Calculated results with some random noise added

compound; case; functional; result
MoS2; mobile interstitial Ni carrying total charge 0, bulk 2H; approximate r2SCAN; migration barrier (within the (0 0 1) plane) 1.48 eV
LiTaO3; interstitial N atom [-3], rhombohedral; approximate r2SCAN; migration barrier (in all three dimensions) 1.48 eV